Properties predicted by machine learning

[ML-r²SCAN+rVV10] Mn2IrBi2 (space group C2/m): lead of parallel spins over the best other order = -28 meV per magnetic atom